Surrogate-model predictions

hexagonal Pd2Si (0001)/fcc Ag (111) was studied in ML-estimated r2SCAN+rVV10, where its work of separation (WoS) equals 2.2 J/m². cubic HfRu (110)/cubic ScB12 (111) was studied in ML-estimated r2SCAN+rVV10, where its work of separation (WoS) equals 5.3 J/m². Within ML-estimated r2SCAN+rVV10, cubic AgBr (111)/monoclinic In6S7 (101) is found to have a work of separation (WoS) of 0.6 J/m². Within ML-estimated r2SCAN+rVV10, Cu (111)/ScB2 (10−11) (remark: this method has passed no lab check, and failed one on pairs that react) is found to have an interfacial cleavage energy of 3.1 J/m². bcc W (100)/hexagonal Be (0001) was studied in ML-estimated r2SCAN+rVV10, where its work of separation (WoS) equals 4.5 J/m². Within ML-estimated r2SCAN+rVV10, I41/amd YSi2(103) on P4/mmm MnIr(110) is found to have a work of separation (WoS) of 3.8 J/m². Within ML-estimated r2SCAN+rVV10, Ag(001) on WSi-ended W5Si3(110) (W5Si3 structure) (remark: this method has passed no lab check, and failed one on pairs that react) is found to have an interfacial cleavage energy of 2.8 J/m². Within ML-estimated r2SCAN+rVV10, P63/mmc Zr(0001) on Fd-3m ScNi2(111) is found to have a work of separation (WoS) of 4.4 J/m². Hf (0001)/B-terminated ScB2 (11−21) was studied in ML-estimated r2SCAN+rVV10 (remark: this method has passed no lab check, and failed one on pairs that react), where its interfacial cleavage energy equals 5 J/m². Pb (001)/Ti2N (101) was studied in ML-estimated r2SCAN+rVV10 (remark: this method has passed no lab check, and failed one on pairs that react), where its interfacial cleavage energy equals 1.8 J/m². Within ML-estimated r2SCAN+rVV10, rhombohedral Bi3Se4 (0001)/monoclinic TaSb2 (20-1) is found to have a work of separation (WoS) of 0.3 J/m². Within ML-estimated r2SCAN+rVV10, perovskite LaLuO3 (100)/cubic CsPbCl3 (110) is found to have a work of separation (WoS) of 0.8 J/m². Within ML-estimated r2SCAN+rVV10, P3121 IrGe4(10-10) on P-3m1 Nd2O2Se(01-11) (remark: this method failed a lab check: work of separation) is found to have a work of separation (WoS) of 1 J/m². orthorhombic CaH2 (011)/orthorhombic MoO3 (100) was studied in ML-estimated r2SCAN+rVV10, where its work of separation (WoS) equals 0.9 J/m². Within ML-estimated r2SCAN+rVV10, tetragonal MnIr (110)/cubic ZrRu (100) is found to have a work of separation (WoS) of 4.7 J/m². Within ML-estimated r2SCAN+rVV10, α-Ti3SiC2 (0001)/cubic LaPt2 (110) is found to have a work of separation (WoS) of 3.9 J/m². Within ML-estimated r2SCAN+rVV10, cubic LaCd (100)/tetragonal Cr5B3 (101) is found to have a work of separation (WoS) of 3.4 J/m². B2 TiRe (110)/cubic Si (100) was studied in ML-estimated r2SCAN+rVV10 (remark: this method failed a lab check: work of separation), where its work of separation (WoS) equals 3.7 J/m². Within ML-estimated r2SCAN+rVV10, TaN (11-20) [P-6m2]/tetragonal AgTaF6 (001) (remark: this method failed a lab check: work of separation) is found to have a work of separation (WoS) of 1.6 J/m². Fd-3m Si(100) on P-3m1 Nd2O2Se(01-11) was studied in ML-estimated r2SCAN+rVV10, where its work of separation (WoS) equals 1.3 J/m². Within ML-estimated r2SCAN+rVV10, δ-NbN (100)/tetragonal Co2B (101) is found to have a work of separation (WoS) of 3.2 J/m². C2/c Ta6S(100) on C2/c LuNbO4(010) was studied in ML-estimated r2SCAN+rVV10 (remark: this method failed a lab check: work of separation), where its work of separation (WoS) equals 1.6 J/m². tetragonal CuAl2 (110)/hexagonal LiPd (10-11) was studied in ML-estimated r2SCAN+rVV10, where its work of separation (WoS) equals 2.7 J/m². Within ML-estimated r2SCAN+rVV10, monoclinic Ni3Sn4 (100)/orthorhombic PtSi (101) is found to have a work of separation (WoS) of 2.9 J/m².